Estimates, from a fitted model

compound | ML-estimated bulk modulus B [GPa]
Be2SiSe4, 65
Na0.16Cs1.84C2 (Immm), 15
GdBiO3, 90
Sm6Y6Si6Sb2O27, 130
ZrPS, 120
SmAl0.27B0.73O3, 160
pyrochlore Tm2Pt2O7, 220
H7N2Cl, 13
MgErPt2Sb2, 120
I0.99O0.01, 8
RbNiI3, 16
AlBS, 100
Cd0.97Mn0.03S, 61
CoH2CrO5, 49
Eu4GePt, 36
Mn2CS, 110
V0.8Cr0.2, 170
Li0.9Sc0.2Zr0.8O2, 130
cesium tellurate (Cs2TeO4), 23
Cs9Na4Nd3Cd2Cl26, 22
H2IrO3 (C2/m, #12), 100
LaBr0.08I1.92, 22
Zr10Ge7, 130
Cs4PbS4, 15